Approximate values from a learned model for known or invented materials (not calculations)

When the V_Al defect in Ra₂BiAlS₅ [Cmc2₁] (at the allowed chemical potentials that minimize its formation energy) is calculated with ML-r2SCAN+rVV10 with HSE06 band edges (remark: further charges may be stable), the formation energy for E_F in the middle of the band gap is 0.8 eV.